Machine-learning estimates, not calculations

formula, theory, remark, result
Fm-3m Al(110) on P63/mmc Dy(0001), estimated r²SCAN+rVV10, -, interface separation energy 2.52 J/m^2
trigonal TiSe2(0001)/cubic SrHg(111), estimated r²SCAN+rVV10, -, interface separation energy 1.38 J/m^2
L12 NbRh3(110)/tetragonal Nb3Si2(110), estimated r²SCAN+rVV10, -, interface separation energy 5.43 J/m^2
cubic Laves phase MgCu2(100)/cubic LiI(100), estimated r²SCAN+rVV10, this method failed a lab check: work of separation, interface separation energy 0.5 J/m^2
L12 PaIr3(100)/trigonal La2O3(0001), estimated r²SCAN+rVV10, this method failed a lab check: work of separation, interface separation energy 1.76 J/m^2
Na(110)/ScN(001) stack, estimated r²SCAN+rVV10, this method failed its lab check, work of interfacial separation per unit area 0.53 J/m^2
tetragonal SrGa4(103)/hexagonal C(0001), estimated r²SCAN+rVV10, -, interface separation energy 0.29 J/m^2
Pt3Sn(111)/C54-type TiSi2(010) stack, estimated r²SCAN+rVV10, "this method has passed no lab check, and failed one on pairs that react", work of interfacial separation per unit area 3.57 J/m^2
NaCl-type PaAs(100)/tetragonal Hf2Si(001), estimated r²SCAN+rVV10, -, interface separation energy 2.99 J/m^2
orthorhombic CuSe2(010)/orthorhombic Sr3GeO(010), estimated r²SCAN+rVV10, this method failed a lab check: work of separation, interface separation energy 1.67 J/m^2
Ni(111) on Li2SiO3(100) (lithium metasilicate structure), estimated r²SCAN+rVV10, this method failed a lab check: a work of adhesion's change between two substrates, work of interfacial separation per unit area 0.63 J/m^2
cubic LaMg(100)/cubic LaH2(110), estimated r²SCAN+rVV10, -, interface separation energy 1.4 J/m^2
face-centered cubic Rh(111)/β-Ta2N(10-10), estimated r²SCAN+rVV10, -, interface separation energy 4.84 J/m^2
hexagonal MoN(10-10)/tetragonal Bi2OS2(001), estimated r²SCAN+rVV10, this method failed a lab check: work of separation, interface separation energy 1.48 J/m^2
tetragonal YPO4(110)/orthorhombic Cu3AsS4(110), estimated r²SCAN+rVV10, -, interface separation energy 0.52 J/m^2
I-42m Ag2ZnSnS4(001) on Pnma CaZrO3(100), estimated r²SCAN+rVV10, -, interface separation energy 0.56 J/m^2